Within ML-DD-RSH-CAM, a Mo-on-vanadium substitution (Mo_V) in GaVO4 (gallium vanadate) (space group Cmcm) (remark: further charges may be stable) is found to have a transition level above valence band (+1/0) of 4.70 eV.

Within ML-r2SCAN with hybrid band edges, the interface between amorphous NbO1.82N0.45 and silicon (remark: a learned potential made the glass; this method failed a lab check) is found to have an electron barrier of -0.08 eV.

Within ML-r²SCAN, InAuO3 (space group I41/a) (remark: without LO-TO splitting) is found to have a highest zone-center phonon frequency of 674 cm-1.

Within ML-r2SCAN+rVV10, a SrEr2Te4(100) slab (space group Pnma) is found to have a surface energy of 0.57 J/m2.

Within ML-r²SCAN, LaCu9Ir4 (space group I4/mcm) is found to have a formation energy of -0.12 eV/atom.

Li2MgMnF6 (space group P212121) was studied in ML-r2SCAN+U, with HSE06's ε∞, where its static dielectric constant equals 7.5.

Rb2NaMoF6 (space group Fm-3m) was studied in ML-r2SCAN+U and HSE06, where its static dielectric constant equals 6.33.

Within ML-r²SCAN, Ti2MoN4 (space group Cm) is found to have a formation energy of -1.30 eV/atom.

A native Sr interstitial (Sr_i) in SrLu2S4 (space group Cmcm) was studied in ML-r2SCAN with HSE06 band edges (remark: further charges may be stable), where its transition level above valence band (+1/0) equals 2.28 eV.

Within ML-r2SCAN+rVV10, a neutral Se-site vacancy (V_Se) in Ag2MgPbSe3S (space group Cm) (Se-rich) is found to have a formation energy of 1.26 eV.

Within ML-r2SCAN with HSE06 band edges, Sn on Ge's site in GeTe2 (space group I-42d) (in the growth that favours it most) (remark: further charges may be stable) is found to have a formation energy with Fermi level in mid gap of 0.18 eV.

K9V2Cr3Br12Cl8 (space group I-43m) was studied in ML-HSE06, where its predicted band gap equals 1.37 eV.